{"formula": "RhCaP2O7 (101) surface", "sg": "P-1", "case": "from the bulk band edges", "xc": "ML-HSE06 hybrid DFT", "VBM depth below vacuum [eV]": 6.9}
{"formula": "AlBe2PN4 (102) surface", "sg": "Pnma", "case": "from the bulk band edges", "xc": "ML-r2SCAN meta-GGA", "VBM depth below vacuum [eV]": 6.5}
{"formula": "VCl4 (vanadium tetrachloride)", "sg": "C2/m", "case": "(31-1) surface plane, from the bulk band edges", "xc": "ML-r2SCAN+rVV10", "VBM depth below vacuum [eV]": 7.3}
{"formula": "lutetium ruthenium oxide LuRuO4", "sg": "P21/c", "case": "(001) surface plane, from the bulk band edges", "xc": "ML-HSE06 hybrid DFT", "VBM depth below vacuum [eV]": 6.8}
{"formula": "Na5TaWSe8", "sg": "P-4", "case": "(121) surface, from the bulk band edges", "xc": "ML-r2SCAN+rVV10", "VBM depth below vacuum [eV]": 5.3}
{"formula": "BaUO4 (barium uranate)", "sg": "Pbcm", "case": "(010) surface plane, from the bulk band edges", "xc": "ML-r2SCAN meta-GGA", "VBM depth below vacuum [eV]": 4.8}
{"formula": "scandium tungsten oxide ScWO4", "sg": "C2/m", "case": "(20-1) surface plane, from the bulk band edges", "xc": "ML-r2SCAN+U", "VBM depth below vacuum [eV]": 6.5}
{"formula": "rubidium copper vanadium telluride Rb2CuVTe4", "sg": "Fddd", "case": "(101) surface plane, from the bulk band edges", "xc": "ML-HSE06 hybrid DFT", "VBM depth below vacuum [eV]": 4.3}